Machine-learning estimates, not calculations

Compound; Space group; System; Method; Remark; Result
AlN; -; substitutional Hf impurity at the Al site adjacent to a substitutional As impurity at the N site; ML-estimated HSE06 hybrid DFT; -; binding energy of the complex (positive = bound) for As_N^{0} + Hf_Al^{1+} → (As_N-Hf_Al)^{1+} 0.06 eV
zinc-blende BAs; -; substitutional Zn impurity at the B site adjacent to a substitutional Ba impurity at the B site; estimated HSE06 hybrid DFT; shallow levels aren't counted; (0/1-) level relative to the valence band maximum 0.98 eV
rutile TiO2; -; diffusion of interstitial Bi, charge state +3; ML-r2SCAN meta-GGA; -; migration barrier 1.62 eV
m-HfO2; -; interstitial H atom adjacent to a substitutional Zr impurity at the Hf site; ML-predicted HSE06 hybrid DFT; -; binding energy of the complex (positive = bound) for Zr_Hf^{0} + H_i^{1+} → (Zr_Hf-H_i)^{1+} 0.01 eV
MgO; -; substitutional Sr impurity at the Mg site adjacent to a substitutional B impurity at the Mg site; surrogate HSE06 hybrid DFT; shallow levels aren't counted; (1+/0) level's depth below the conduction band minimum 0.76 eV
bixbyite In2O3; Ia-3; As on O's site next to Y on In's site; ML-predicted HSE06 hybrid DFT; -; binding energy of the complex (positive = bound) for neutral pair from neutral constituents -0.13 eV
wurtzite ZnO; P63mc; Al on Zn's site next to Zr on Zn's site; surrogate HSE06 hybrid DFT; -; binding energy of the complex (positive = bound) for neutral pair from neutral constituents -0.87 eV
Si; -; Si interstitial adjacent to an interstitial Cu atom; ML-predicted HSE06 hybrid DFT; -; binding energy of the complex (positive = bound) for Cu_i^{0} + Si_i^{0} → (Cu_i-Si_i)^{0} 1.43 eV
GaN; -; substitutional Si impurity at the N site adjacent to a substitutional C impurity at the N site; ML-estimated HSE06 hybrid DFT; shallow levels aren't counted; (1-/2-) level relative to the valence band maximum 2.26 eV
GaSb; -; V_Ga-mediated Ti_Ga diffusion, charge state -4; ML-r2SCAN meta-GGA; -; migration barrier 1.94 eV
GaAs; -; interstitial vanadium atom adjacent to the As vacancy; estimated HSE06 hybrid DFT; shallow levels aren't counted; (1+/0) level's depth below the conduction band minimum 0.75 eV
2H-WSe2; -; interstitial Ni atom adjacent to a substitutional Ga impurity at the W site; ML-predicted HSE06 hybrid DFT; -; binding energy of the complex (positive = bound) for Ga_W^{2-} + Ni_i^{1+} → (Ga_W-Ni_i)^{1-} 1.2 eV